Surrogate-model predictions

AlB2-type YSi2(10-11)/tetragonal Fe2B(001) interface by estimated r²SCAN+rVV10 → work of separation 3.35 J/m²
Mo(110) in contact with PdSi(111) by estimated r²SCAN+rVV10 (remark: this method has passed no lab check, and failed one on pairs that react) → work of separation 3.96 J/m²
P-AuBr(001)/δ-ZnCl2(100) interface by estimated r²SCAN+rVV10 → work of separation 0.21 J/m²
I4/mmm In(101) on P63/mmc LaSeF(0001) by estimated r²SCAN+rVV10 (remark: this method failed a lab check: work of separation) → work of separation 0.55 J/m²
Pmmn RuB2(110) on Pnma La2TiO5(001) by estimated r²SCAN+rVV10 (remark: this method failed a lab check: work of separation) → work of separation 2.01 J/m²
zinc-blende AlSb(100)/tetragonal Cu2CdSiTe4(001) interface by estimated r²SCAN+rVV10 → work of separation 1.52 J/m²
1T'-MoTe2(001)/cubic LuPd(100) interface by estimated r²SCAN+rVV10 → work of separation 1.94 J/m²
tetragonal Mn2Au(001)/tetragonal Ca4Sb2O(001) interface by estimated r²SCAN+rVV10 (remark: this method failed a lab check: work of separation) → work of separation 1.33 J/m²
Pbcn W2C(101) on R-3m PdCoO2(01-12) by estimated r²SCAN+rVV10 → work of separation 3.14 J/m²
ferroelectric orthorhombic ZrO2(110)/orthorhombic YFeO3(100) interface by estimated r²SCAN+rVV10 → work of separation 2.45 J/m²
orthorhombic YGe3(010)/trigonal Co2AlSi2(0001) interface by estimated r²SCAN+rVV10 → work of separation 2.49 J/m²
rhombohedral Zr3O(11-23)/tetragonal YSi2(103) interface by estimated r²SCAN+rVV10 → work of separation 3.06 J/m²
hexagonal YB2(10-10)/tetragonal Ta2Ni(110) interface by estimated r²SCAN+rVV10 → work of separation 5.95 J/m²
rhombohedral PdCoO2(01-12)/cubic CdS(110) interface by estimated r²SCAN+rVV10 (remark: this method failed a lab check: work of separation) → work of separation 1.09 J/m²
hexagonal Be(10-11)/rhombohedral B6P(01-12) interface by estimated r²SCAN+rVV10 (remark: this method failed a lab check: work of separation) → work of separation 2.97 J/m²
cubic PtAl(110)/rhombohedral CuInO2(11-20) interface by estimated r²SCAN+rVV10 (remark: this method failed a lab check: work of separation) → work of separation 2.43 J/m²